Machine-learning estimates, not calculations

ML-HSE06 gives a single F interstitial and the Cl interstitial on neighbouring sites in bixbyite In2O3 a binding energy for Cl_i(+1) + F_i(-1) → Cl_i–F_i(0) of 0.71 eV.

ML-predicted HSE06 gives a complex of magnesium on the aluminum site and a Co_i interstitial in theta-Al2O3 a binding energy of the -1 complex of 0.35 eV.